Estimates from a network trained on simulations for possibly hypothetical materials.

[ML-r2SCAN+rVV10] amorphous ScAlHfON (33 at.% Sc, 8 at.% Al, 1.3 at.% Hf, 45 at.% O and 12.7 at.% N) (remark: a learned potential made the glass): formation energy per atom = -3.21 eV/atom
[ML-DFT-r2SCAN] Ru solute in hcp Co at 550 K: ΔG_seg (bulk → GB) = -0.20 eV
[ML-DFT-r2SCAN] Li16Zn15Ru4Pt5 (Cm, no. 8): predicted band gap E_g = 0.00 eV
[ML-DFT-HSE06] Al4CO4 (Cmc21, no. 36), Mg dopant on an Al site (remark: further charges may be stable): (1+/0) donor level above the valence band = 0.17 eV
[ML-DFT-HSE06] CdAl2GeS6 (C2/c, no. 15): predicted band gap E_g = 2.67 eV
[ML-DFT-r2SCAN] NaSr2ZnPt2O9 (P4/mmm), (001) surface: surface energy γ = 0.92 J/m2
[ML-DFT-r2SCAN] CaY7Bi8 (Fm-3m), (110) surface: E_vac − E_F = 4.08 eV
[ML-DFT-r2SCAN] Cd2Si2AsP3 (C2, no. 5): average LTC at 300 K excluding isotope scattering, from r2SCAN Boltzmann transport calculations = 10.7 W/mK
[ML-r2SCAN+rVV10] 1L-InSe supported on HfSiS: work of separation without relaxation = 0.30 J/m2
[ML-r2SCAN+rVV10] CoAlCl4 in bilayer form (remark: this method failed a lab check): work of adhesion = 0.175 J/m2
[ML-DFT-r2SCAN] BaTiSe3 (Cmc21, no. 36): electron effective mass m* = 0.63 m_e
[ML-DFT-r2SCAN] MnSb2 (Pnnm, no. 58) (remark: without LO-TO splitting): highest optical phonon frequency at Γ = 215 cm-1
[ML-r2SCAN+rVV10] amorphous Si64B36 oxynitride with 38% N (remark: a learned potential made the glass): ρ = 2.32 g/cc
[ML-DFT-r2SCAN] Li6CeTh4Zn3Pt6O28 (C2/m, no. 12), for T = 300 K: lattice contribution to thermal conductivity in the isotopically pure limit = 5.8 W/mK
[ML-DFT-r2SCAN] Sc2ZnNiRh5 (P-6m2, no. 187): bulk resistivity at room temperature = 33.1 uOhm cm
[ML-r2SCAN+rVV10] Ag2CuGeTe2S2 (Pmn21, no. 31): G-modulus = 13.3 GPa
[ML-HSE06 + spin-orbit coupling] ZnSe0.3125Te0.6875/Hg0.1875Cd0.8125Se heterojunction, strained to InP (001) (remark: this method failed a lab check): CBO (Hg0.1875Cd0.8125Se − ZnSe0.3125Te0.6875) = -1.36 eV
[ML-r2SCAN with HSE06 band edges] SrMgSi2O6 (C2/c), Al on Si's site (remark: further charges may be stable): (1+/0) donor level above the valence band = 0.47 eV
[ML-DFT-r2SCAN] In3V/a-Al2O3 interface (remark: a learned potential made the glass; this method failed a lab check): effective work function = 4.05 eV
[ML-DFT-r2SCAN] LiGaSiO4 (R3, no. 146): effective mass of holes = 8.4 m_e
[ML-DFT-r2SCAN] Ta3C2 (R-3, no. 148): direction-averaged coefficient of linear thermal expansion (CLTE) at 300 K = 4.7 ×10⁻⁶ K⁻¹
[ML-DFT-r2SCAN] Ba3Ho2O6 (Cmm2, no. 35), (010) face: surface energy γ = 0.71 J/m2
[ML-r2SCAN with HSE06 band edges] InBiZn2O2Se2 (P4mm, no. 99), In vacancy (remark: further charges may be stable): (0/1-) acceptor level above the valence band = 0.06 eV
[ML-r2SCAN+rVV10] 1L-MoSe2 supported on Zn (10-10): work of separation without relaxation = 0.43 J/m2